Predictions of a model fitted to DFT (not first-principles results)

We ran ML-r²SCAN on (B,Nd)O_x-inserted amorphous SiO2/HfO2 (inserted cations: 75% B, 25% Nd) (remark: a learned potential made the glass; this method failed a lab check; the HfO2 is largely crystalline) and found that its threshold voltage shift ΔV_th is -0.312 V.